Learned estimates of DFT results for known or invented materials (not simulated directly)

[ML-r2SCAN] BaLa2Ti2AgGe3 (space group P-1), neutral vacancy on the silver sublattice (V_Ag), Ag-rich conditions: formation energy = 0.70 eV
[ML-r2SCAN] a-Ti69Al16Zr15 (at.%) (remark: a learned potential made the glass): density = 4.72 g/cm³
[ML-r2SCAN] Pt4MgGe (space group P-4m2): estimated band gap = 0.00 eV
[ML-r2SCAN+rVV10] monolayer InSe on TiN(110): unrelaxed work of separation = 2.42 J/m²
[ML-r2SCAN] Mo4GaC3 (space group P63/mmc), neutral vacancy on the gallium sublattice (V_Ga), Ga-rich conditions: formation energy = 1.10 eV
[ML-r2SCAN on a learned potential's paths] Mg2N (space group P42/mnm), nitrogen vacancy hopping, path: the easiest: migration barrier = 2.40 eV
[ML-r2SCAN with hybrid band edges] amorphous Al0.5Sn0.5O1.5N0.17 on GaN (remark: a learned potential made the glass; this method failed a lab check): electron barrier = -0.11 eV
[ML-r2SCAN] Gd(CH3ON)2(HCO2)3 (space group C2): hole mass = 6.0 m_e
[ML-r2SCAN] melt-quenched amorphous Si0.82Ti0.18O0.27N1.153 (remark: a learned potential made the glass): static dielectric constant = 10.3
[ML-r2SCAN with HSE06 band edges] V2B3 on In2AsP(110) (remark: this method failed a lab check): electron barrier = -0.17 eV
[ML-r2SCAN+rVV10] Si16H16Nb4O4 (space group P-1): mean electron effective mass = 0.97 electron masses
[ML-HSE06+D3] Fr4Na3SrSbTe3 (space group C2/m): estimated band gap = 1.69 eV
[ML-r2SCAN+rVV10] RbTlSiSe3 (space group P-1): estimated band gap = 2.26 eV
[ML-r2SCAN+U] LaAl3Cr4O12 (space group Im-3), at 300 K: isotopically pure lattice thermal conductivity = 19.4 W/(m K)
[ML-r2SCAN] Rh5AsSe5(111) surface (space group C2/m): work function = 4.96 eV
[ML-r2SCAN, quasi-harmonic to first order] IrZn2 (space group I-4m2): mean linear thermal expansion at 300 K by r2SCAN = 11.2 10⁻⁶/K